ML estimates for real and hypothetical materials (not first-principles results)

| Formula | Space group | System | Method | Remark | Result |
|---|---|---|---|---|---|
| Na2BeCl4 | P21/c | at 300 K | ML-DFT-r2SCAN | - | lattice thermal conductivity without isotope scattering 0.67 W/m-K |
| intermetallic RuSc3 | Pm-3m | - | ML-r2SCAN+rVV10 | - | K0 91 GPa |
| intermetallic Nb6PdAu | Pm-3 | (221) surface | ML-DFT-r2SCAN | - | work function 3.91 eV |
| cubic BaF2(110)/delafossite PtCoO2(01-12) stack | - | - | ML-r2SCAN+rVV10 | this method failed a lab check | interfacial work of separation 0.65 J m⁻² |
| intermetallic SrPd4Be | Pnma | (210) surface | ML-DFT-r2SCAN | - | γ_surf 1.23 J m⁻² |
| thallium terbium sulfide (TlTbS2) | R-3m | - | ML-r2SCAN+rVV10 | without LO-TO splitting | highest-frequency Γ mode without LO–TO splitting 270 cm⁻¹ |
| ZrNi2Ga on GaAs(001) | - | - | ML-DFT-r2SCAN | - | areal energy density of the interface 0.44 J m⁻² |
| strontium zinc telluride (SrZn2Te3) | Imm2 | Sr vacancy defect (Vac_Sr) | ML-DFT-HSE06 | further charges may be stable | (0/1-) level relative to the valence band maximum 0.33 eV |
| intermetallic CoNi2Pt4 | C2/m | - | ML-DFT-r2SCAN | - | bare plasma frequency ωpl 5.20 eV |
| zirconium antimonide (ZrSb) | P-6m2 | - | ML-DFT-r2SCAN | - | predicted band gap 0.00 eV |
| cesium erbium zinc telluride (CsErZnTe3) | C2/m | (50-1) surface | ML-DFT-r2SCAN | - | γ_surf 0.26 J m⁻² |
| amorphous Mg69Si20La11 oxynitride with 17% N | - | - | ML-DFT-r2SCAN | a learned potential made the glass | formation energy E_f -2.62 eV/atom |
| rubidium thallium sulfide (Rb3TlS2) | Ibam | - | ML-r2SCAN+rVV10 | - | predicted band gap 1.90 eV |
| Ti6In2C | Fm-3m | - | ML-DFT-r2SCAN | - | K0 124 GPa |
| GaN–amorphous Pt2Nd2O7 interface | - | - | ML-r2SCAN with hybrid band edges | a learned potential made the glass; this method failed a lab check; 4f levels left out | conduction band offset (CBO, Pt2Nd2O7 relative to GaN) 1.02 eV |
| strontium cobalt tantalum oxide (Sr2CoTaO6) | Fm-3m | La on the Sr site (La_Sr) | ML-r2SCAN with HSE06 band edges | further charges may be stable | (1+/0) level relative to the valence band maximum 3.37 eV |
| intermetallic CaMg2In3 | P6/mmm | - | ML-DFT-r2SCAN | - | G-modulus 17.3 GPa |
| monolayer GeS on V(110) | - | - | ML-r2SCAN+rVV10 | - | work of separation without relaxation 5.25 J m⁻² |
| indium gallium aluminum arsenide (In2GaAlAs4) | P222_1 | Al vacancy defect (Vac_Al), under the most favorable growth conditions for the defect | ML-r2SCAN+rVV10 with HSE06 band edges | further charges may be stable | E_form (EF at midgap) 2.45 eV |
| calcium manganese nitride (Ca2MnN2) | I4/mmm | - | ML-r2SCAN+rVV10 | - | predicted band gap 0.23 eV |
| barium calcium lead oxide (Ba3Ca2PbO7) | P-1 | - | ML-PBE0 | - | static dielectric constant 21.7 |
| amorphous Ta73Si16Ge11 oxide | - | - | ML-r2SCAN+rVV10 | a learned potential made the glass | Young modulus 83 GPa |
| intermetallic Ba7Ag3 | P6_3mc | - | ML-DFT-r2SCAN | - | predicted band gap 0.00 eV |
| magnesium zinc telluride (MgZn2Te3) | Cc | - | ML-r2SCAN+rVV10 | without LO-TO splitting | highest-frequency Γ mode without LO–TO splitting 261 cm⁻¹ |
| Rb6Na3Np3Se4S8 | P2 | - | ML-r2SCAN+rVV10 | - | mh 5.1 m₀ |
| FeCu2 | Imma | (010) surface | ML-DFT-r2SCAN | - | γ_surf 1.87 J m⁻² |
| Ca2Ge | P2 | - | ML-DFT-r2SCAN | without LO-TO splitting | highest-frequency Γ mode without LO–TO splitting 216 cm⁻¹ |
| melt-quenched amorphous Si0.63Sr0.2Al0.17OxNy (N/(N+O) = 0.41) | - | - | ML-r2SCAN with HSE06's shift | a learned potential made the glass; this method failed a lab check | predicted Eg (Tauc) 5.06 eV |
| Mg15Ni5Ir6Au4 | P63mc | - | ML-DFT-r2SCAN | - | K0 113 GPa |
| GaAs/InAlP (In fraction 0.1875) interface, strained to InP0.6875Sb0.3125 (001) | - | - | ML-HSE06 + spin-orbit coupling | this method failed a lab check | barrier height for holes going from GaAs to In0.1875Al0.8125P 0.68 eV |
| Na(110) on KBr(001) (rock salt structure) | - | - | ML-r2SCAN+rVV10 with HSE06 band edges | - | Schottky barrier Φn 0.97 eV |
| K3 O7 Si2 Tb1 | P6_3/mcm | - | ML-DFT-HSE06 | - | ε∞ 2.57 |